Surrogate-model predictions

{"formula": "MgAg(111)/rhenium(0001) stack", "xc": "ML-predicted r2SCAN+rVV10", "ideal work of separation (W_sep) [J m-2]": 2.9}
{"formula": "Fm-3m Al(100) on P-4m2 InGaSb2(001) [zincblende (100)]", "xc": "ML-predicted r2SCAN+rVV10", "remark": "this method failed a lab check: work of separation", "ideal work of separation (W_sep) [J m-2]": 1.1}
{"formula": "film of CuPd(110) on S-ended 211 MAX-structured Ti₂SC(0001)", "xc": "ML-predicted r2SCAN+rVV10", "remark": "this method has passed no lab check, and failed one on pairs that react", "separation work [J m-2]": 1.9}
{"formula": "ferroelectric orthorhombic zirconia(110)/dysprosium oxide (110) stack", "xc": "ML-predicted r2SCAN+rVV10", "ideal work of separation (W_sep) [J m-2]": 3.2}
{"formula": "dimolybdenum nitride (100)/gold(111) stack", "xc": "ML-predicted r2SCAN+rVV10", "ideal work of separation (W_sep) [J m-2]": 2.6}
{"formula": "indium(001)/thallium(101̄1) stack", "xc": "ML-predicted r2SCAN+rVV10", "ideal work of separation (W_sep) [J m-2]": 0.9}
{"formula": "copper diselenide (001)/MgAg(100) stack", "xc": "ML-predicted r2SCAN+rVV10", "ideal work of separation (W_sep) [J m-2]": 2.5}
{"formula": "Fm-3m Ir(100) on F-43m SiC(100)", "xc": "ML-predicted r2SCAN+rVV10", "remark": "this method failed a lab check: work of separation", "ideal work of separation (W_sep) [J m-2]": 6.4}
{"formula": "P6/mmm LaZn5(0001) on C2/c Nb2O5(100)", "xc": "ML-predicted r2SCAN+rVV10", "remark": "this method failed a lab check: work of separation", "ideal work of separation (W_sep) [J m-2]": 1.5}
{"formula": "tungsten carbide (101̄0)/Y₂BiO₂(101) stack", "xc": "ML-predicted r2SCAN+rVV10", "ideal work of separation (W_sep) [J m-2]": 1.5}
{"formula": "ruthenium aluminide (111)/VIr₃(111) stack", "xc": "ML-predicted r2SCAN+rVV10", "ideal work of separation (W_sep) [J m-2]": 4.6}
{"formula": "palladium silicide (112̄1)/ScPt₃(111) stack", "xc": "ML-predicted r2SCAN+rVV10", "ideal work of separation (W_sep) [J m-2]": 3.5}
{"formula": "Fm-3m Al(100) on F-43m ScPdSb(100)", "xc": "ML-predicted r2SCAN+rVV10", "remark": "this method failed a lab check: work of separation", "ideal work of separation (W_sep) [J m-2]": 2}
{"formula": "rhombohedral lanthanum aluminate (112̄0)/lanthanum chromite (001) stack", "xc": "ML-predicted r2SCAN+rVV10", "ideal work of separation (W_sep) [J m-2]": 3.6}
{"formula": "P4/mmm CuAu(110) on P-3m1 Zr5Te6(10-10)", "xc": "ML-predicted r2SCAN+rVV10", "ideal work of separation (W_sep) [J m-2]": 1.6}
{"formula": "P42/mnm V8N(100) on F-43m InP(110)", "xc": "ML-predicted r2SCAN+rVV10", "remark": "this method failed a lab check: work of separation", "ideal work of separation (W_sep) [J m-2]": 3.3}
{"formula": "ScRh₃(111)/lanthanum monotelluride (100) stack", "xc": "ML-predicted r2SCAN+rVV10", "ideal work of separation (W_sep) [J m-2]": 2.4}
{"formula": "CoGa₃(111)/titanium(III) oxide (0001) stack", "xc": "ML-predicted r2SCAN+rVV10", "ideal work of separation (W_sep) [J m-2]": 2.2}
{"formula": "I4/mcm Ta2Ni(211) on Im-3m Cs(100)", "xc": "ML-predicted r2SCAN+rVV10", "ideal work of separation (W_sep) [J m-2]": 1}
{"formula": "molybdenum diboride (101̄4)/CaMg₂As₂(0001) stack", "xc": "ML-predicted r2SCAN+rVV10", "remark": "this method failed a lab check: work of separation", "ideal work of separation (W_sep) [J m-2]": 1.5}
{"formula": "niobium diarsenide (001)/iridium(111) stack", "xc": "ML-predicted r2SCAN+rVV10", "ideal work of separation (W_sep) [J m-2]": 4.3}
{"formula": "Pm-3m HoHg(110) on P63/mmc Er(0001)", "xc": "ML-predicted r2SCAN+rVV10", "ideal work of separation (W_sep) [J m-2]": 2.4}
{"formula": "LaOS(110)/samarium oxysulfide (011̄1) stack", "xc": "ML-predicted r2SCAN+rVV10", "ideal work of separation (W_sep) [J m-2]": 0.8}
{"formula": "P-3m1 TiTe2(0001) on R-3m PdCoO2(01-12)", "xc": "ML-predicted r2SCAN+rVV10", "ideal work of separation (W_sep) [J m-2]": 0.6}
{"formula": "dysprosium(0001)/VNi₃(001) stack", "xc": "ML-predicted r2SCAN+rVV10", "ideal work of separation (W_sep) [J m-2]": 4}
{"formula": "arsenic(0001)/RbTbSe₂(101̄1) stack", "xc": "ML-predicted r2SCAN+rVV10", "remark": "this method failed a lab check: work of separation", "ideal work of separation (W_sep) [J m-2]": 0.2}
{"formula": "β-W(100)/indium bismuthide (001) stack", "xc": "ML-predicted r2SCAN+rVV10", "ideal work of separation (W_sep) [J m-2]": 2.5}
{"formula": "film of potassium(110) on Ti-ended 312 MAX-structured titanium aluminum carbide 312 (0001)", "xc": "ML-predicted r2SCAN+rVV10", "remark": "this method has passed no lab check, and failed one on pairs that react", "separation work [J m-2]": 0.9}
{"formula": "P63/mmc NbSe2(0001) on Pna21 BiInO3(010)", "xc": "ML-predicted r2SCAN+rVV10", "remark": "this method failed a lab check: work of separation", "ideal work of separation (W_sep) [J m-2]": 0.5}
{"formula": "scandium dodecaboride (111)/magnesium(0001) stack", "xc": "ML-predicted r2SCAN+rVV10", "ideal work of separation (W_sep) [J m-2]": 4.2}
{"formula": "Imm2 Cu2SnTe3(010) on Fddd Ag2SeO4(011)", "xc": "ML-predicted r2SCAN+rVV10", "remark": "this method failed a lab check: work of separation", "ideal work of separation (W_sep) [J m-2]": 0.7}
{"formula": "PaAs(100)/KLaTe₂(101̄1) stack", "xc": "ML-predicted r2SCAN+rVV10", "remark": "this method failed a lab check: work of separation", "ideal work of separation (W_sep) [J m-2]": 0.4}